Neural-network predictions for real and hypothetical materials (not calculations)

When Sr3SnAs4 (Pnma, no. 62) is calculated with ML-r2SCAN+rVV10, the electron effective mass along c is 1.2 m0.
When Cs6Cd3I4Br6Cl2 (P-1) is calculated with ML-r2SCAN+rVV10, the electron effective mass along c is 0.5 m0.
We ran ML-r²SCAN on RaSr2MgSi2O8 (P-3m1, no. 164) and found that its electron effective mass along c is 0.4 m0.
We ran ML-r²SCAN on CsRbTe2O2F10 (P1, no. 1) and found that its electron effective mass along c is 1.0 m0.
We ran ML-r2SCAN+rVV10 on O6H6Au2N4Sn (C2/c, no. 15) and found that its electron effective mass along c is 0.7 m0.
When Cs2SrBe2F8 (R-3m, no. 166) is calculated with ML-r²SCAN, the electron effective mass along c is 0.5 m0.
When FrTl(SeO4)2 (R-3, no. 148) is calculated with ML-r2SCAN+rVV10, the electron effective mass along c is 1.0 m0.
We ran ML-r²SCAN on Rb3CrSbSe2O11 (R3m) and found that its electron effective mass along c is 5 m0.